# Values estimated by a neural network for materials that may not exist (not calculations)

[an ML model of a dielectric-dependent hybrid+SOC] junction between NaSbO3 and BiLuO3, (001) orientation, at the in-plane lattice constant of GdScO3 (remark: this method failed a lab check): conduction band lineup (second layer measured from the first layer) = 2.4 eV
[an ML model of a dielectric-dependent hybrid+SOC] junction between LaAlxY1−xO3 (x = 0.5) and BaxSr1−xZrO3 (x = 0.5), (001) orientation, at the in-plane lattice constant of SrTiO3 (remark: this method failed a lab check): conduction band lineup (second layer measured from the first layer) = -1.7 eV
[an ML model of a dielectric-dependent hybrid+SOC] junction between PbHfxTi1−xO3 (x = 0.25) and PbSnO3, (001) orientation, at the in-plane lattice constant of BaSnO3 (remark: this method failed a lab check): conduction band lineup (second layer measured from the first layer) = 0.2 eV
[an ML model of a dielectric-dependent hybrid+SOC] junction between β-Al0.5In0.25Ga1.25O3 and β-(AlxIn1−x)2O3 (x = 0.75), (010) orientation, at the in-plane lattice constant of β-Al0.5In0.25Ga1.25O3 (remark: this method failed a lab check): conduction band lineup (second layer measured from the first layer) = 0.6 eV